# ML estimates (not first-principles results)

ML-r²SCAN run on Ba4In3(01-12) surface (R-3m) finished: workfunction = 2.34 eV
ML-r²SCAN run on PbPa2O6 (P-3m1) finished: effective mass of a hole (m*h) = 1.20 m₀
ML-r²SCAN run on MoPt9In2 (P4/mmm) finished: estimated Eg = 0.00 eV
ML-r²SCAN on a learned potential's paths run on Ti32Ni7RhAu8 (P-3m1), migration of the Ni vacancy, path: the easiest finished: Em = 1.85 eV
ML-r²SCAN+rVV10 run on Ca4GeTe5 (R-3m), neutral vacancy on the Te sublattice (VTe), Te-rich chemical potentials finished: ΔEf = 3.72 eV
ML-r²SCAN run on a-Ni0.62Si0.19W0.19 (remark: a learned potential made the glass) finished: dens. = 10.84 g/cc
ML-r²SCAN run on AuPtB (Pmn2_1) finished: ΔEf = -0.09 eV/atom
ML-r²SCAN with HSE06's shift run on melt-quenched amorphous Se0.75As0.18Sb0.07 (remark: a learned potential made the glass; this method failed a lab check) finished: estimated Tauc gap = 1.41 eV
ML-r²SCAN run on Ca3Nb on top of HfO2 (remark: a learned potential made the glass) finished: work of separation W_sep without relaxation = 2.96 J/m2
ML-r²SCAN+rVV10 run on orthorhombic SrGd2O4(100)/cubic Ge(111) junction, coincidence cell 3 (remark: this method failed a lab check) finished: interface separation energy = 1.03 J/m2
ML-r²SCAN run on Na2AgTaTe4 (P-42m) finished: B0 = 10.2 GPa
ML-r²SCAN with HSE06 band edges run on Ga2SiS (I-42d), S on the Si site (SSi), under the most favorable growth conditions for the defect (remark: further charges may be stable) finished: defect formation energy at mid-gap = 1.18 eV